Properties predicted by machine learning for possibly hypothetical materials (not calculations).

Within an ML model of the study of adsorption in HSE06+D4 (starting from r²SCAN's structures), the (001) surface of TaIrO4 (Pbcn) is found to have a hydrogen adsorption energy E$_{ads}$ at the HSE06-D4 level of -0.96 eV.
Within ML-RPBE, the (110) surface of SrMg2Te3 (Pnma) is found to have a DFT-RPBE adsorption energy E$_{ads}$ of O of 0.49 eV.
monoclinic LaRh$_8$N$_2$(310) surface (C2/m) was studied in an ML model of the study of adsorption in HSE06 (starting from r²SCAN's structures), where its OH adsorption energy (HSE06) equals -0.67 eV.
Within ML-RPBE, tetragonal SrCuS$_2$(001) surface (P4/nmm) is found to have a DFT-RPBE adsorption energy E$_{ads}$ of O of 1.83 eV.
Within ML-BEEF-vdW, on RPBE's structures, cubic ScIr$_4$Au(111) surface (F-43m) is found to have a CO adsorption energy (BEEF-vdW) of -2.13 eV.
Within ML-RPBE, the (11-1) surface of Sb2O5 (C2/c) is found to have a DFT-RPBE OH adsorption energy of 1.48 eV.
hexagonal YPdMg(11-21) surface (P-62m) was studied in ML-RPBE, where its DFT-RPBE adsorption energy E$_{ads}$ of O equals -2.65 eV.
monoclinic Ca$_2$Mn$_2$Si$_2$C(001) surface (C2/m) was studied in ML-RPBE, where its DFT-RPBE CH$_3$ adsorption energy equals 0.53 eV.
tetragonal La$_8$Rh$_5$Pd(100) surface (I-4) was studied in an ML model of the study of adsorption in HSE06 (starting from r²SCAN's structures), where its E$_{ad}$ of H using HSE06 equals -0.74 eV.
tetragonal YAlSb(001) surface (P4/nmm) was studied in ML-RPBE, where its DFT-RPBE adsorption energy E$_{ads}$ of H equals 0.38 eV.
Within ML-DFT (r2SCAN), orthorhombic Bi$_2$MoTe$_2$(121) surface (Pmm2) is found to have a r2SCAN E$_{ad}$(CO) of -1.14 eV.
Within ML-RPBE, tetragonal FeRuRh$_2$(101) surface (I4/mmm) is found to have a DFT-RPBE adsorption energy E$_{ads}$ of H of -0.46 eV.
Within ML-RPBE, monoclinic Pb$_2$InGaTe$_5$(010) surface (Cm) is found to have a DFT-RPBE adsorption energy E$_{ads}$ of S of 0.26 eV.
orthorhombic Ba$_5$Sr$_2$Ag(121) surface (Pbam) was studied in ML-DFT (r2SCAN), where its adsorption energy E$_{ads}$ of H at the r2SCAN level equals -0.79 eV.
tetragonal ZrSn(101) surface (P4/mmm) was studied in ML-RPBE, where its DFT-RPBE adsorption energy E$_{ads}$ of O equals -1.67 eV.
Within ML-BEEF-vdW, on RPBE's structures, tetragonal ErRu4Sn4Sb2 (112) (No. 121) is found to have a CO adsorption energy (BEEF-vdW) of -2.24 eV.
orthorhombic ScCr$_4$N$_6$(130) surface (Cmcm) was studied in ML-RPBE, where its DFT-RPBE adsorption energy E$_{ads}$ of O equals -0.04 eV.
cubic Cu$_2$PdGa(100) surface (F-43m) was studied in an ML model of the study of adsorption in HSE06+D4 (starting from r²SCAN's structures), where its CO adsorption energy (HSE06+D4) equals -0.99 eV.
Within ML-RPBE, tetragonal SePd(101) surface (P4/mmm) is found to have a DFT-RPBE adsorption energy E$_{ads}$ of C of 3.66 eV.
The (001) face of orthorhombic ZrO(C$_2$O$_4$) (Pnma) was studied in ML-RPBE, where its DFT-RPBE adsorption energy E$_{ads}$ of O equals 2.93 eV.
tetragonal LaMg$_2$PN$_4$(101) surface (I-42m) was studied in ML-RPBE, where its DFT-RPBE adsorption energy E$_{ads}$ of H equals -0.33 eV.
hexagonal ordered Hf$_{0.25}$Ti$_{0.75}$(20-21) surface (P6$_3$/mmc) was studied in an ML model of the study of adsorption in HSE06+D4 (starting from r²SCAN+rVV10's structures), where its oxygen adsorption energy E$_{ads}$ at the HSE06-D4 level equals -3.84 eV.
Within an ML model of the study of adsorption in HSE06 (starting from r²SCAN's structures), cubic CdMn$_3$Te$_4$(100) surface (P-43m) is found to have an E$_{ad}$ of Cl using HSE06 of -0.12 eV.
Within ML-DFT (r2SCAN), the (010) surface of BaSiN2 (Pna21) is found to have an adsorption energy E$_{ads}$ of C at the r2SCAN level of 3.68 eV.
Within ML-RPBE, monoclinic Ba$_4$IrAu(311) surface (C2/c) is found to have a DFT-RPBE adsorption energy E$_{ads}$ of S of -2.66 eV.
Within an ML model of the study of adsorption in HSE06 (starting from r²SCAN's structures), orthorhombic FeIn$_2$Te$_4$(010) surface (Pmn2$_1$) is found to have a CO adsorption energy (HSE06) of -0.22 eV.
Within ML-DFT (r2SCAN), monoclinic MoMn$_5$C$_3$(111) surface (Cm) is found to have an adsorption energy E$_{ads}$ of H at the r2SCAN level of -0.73 eV.
cubic WZn$_3$(111) surface (Pm-3m) was studied in an ML model of the study of adsorption in HSE06+D4 (starting from r²SCAN's structures), where its hydrogen adsorption energy E$_{ads}$ at the HSE06-D4 level equals -1.02 eV.
Within ML-RPBE, orthorhombic Hf$_7$Rh$_{35}$Te$_{12}$(010) surface (Cmmm) is found to have a DFT-RPBE adsorption energy E$_{ads}$ of H of -0.14 eV.
Within an ML model of the study of adsorption in HSE06 (starting from r²SCAN's structures), the (001) surface of RbNb3Se8 (Pnma) is found to have an E$_{ad}$ of F using HSE06 of 0.64 eV.
The (101) surface of SrNi5Cd2O8 (Cmmm) was studied in ML-RPBE, where its DFT-RPBE OH adsorption energy equals 0.66 eV.
orthorhombic ZrIrPdCu(114) surface (Pmmm) was studied in ML-RPBE, where its DFT-RPBE adsorption energy E$_{ads}$ of C equals 2.46 eV.